| formula | symmetry | method | remark | estimated band gap Eg [eV] |
|---|---|---|---|---|
| TiLaSbO6 | P312 | ML-HSE | - | 4.6 |
| Nd2Ti3O8I2 | Pbcn | ML-HSE | 4f levels left out | 3.0 |
| RuGdSr2S6 | P21/c | ML-HSE | - | 1.0 |
| PbTi17TaS22 | P-4m2 | ML-HSE | - | 0.0 |